Machine-learning estimates for real and hypothetical materials (not first-principles results):

* amorphous B0.8Al0.2O1.5 on monolayer MoSe2: ML-r2SCAN with hybrid band edges (remark: a learned potential made the glass; this method failed a lab check) conduction band offset (CBO, B0.8Al0.2O1.5 relative to MoSe2) 2.9 eV
* a-Zr0.9B0.1O1.95 in contact with 4H-SiC: ML-r2SCAN with hybrid band edges (remark: a learned potential made the glass; this method failed a lab check) conduction band offset (CBO, Zr0.9B0.1O1.95 relative to 4H-SiC) 0.4 eV
* amorphous Ta0.7Dy0.3O2.2 on 4H-SiC: ML-r2SCAN with hybrid band edges (remark: a learned potential made the glass; this method failed a lab check; 4f levels left out) conduction band offset (CBO, Ta0.7Dy0.3O2.2 relative to 4H-SiC) 0.3 eV
* amorphous In0.8Lu0.2O1.5 on 4H-SiC: ML-r2SCAN with hybrid band edges (remark: a learned potential made the glass; this method failed a lab check) conduction band offset (CBO, In0.8Lu0.2O1.5 relative to 4H-SiC) -1.8 eV